Estimates from a network trained on simulations (not simulated directly):

Cr3O3As (space group R-3, #148) was studied in ML-DFT (r2SCAN), where its hole mass equals 2.51 m0.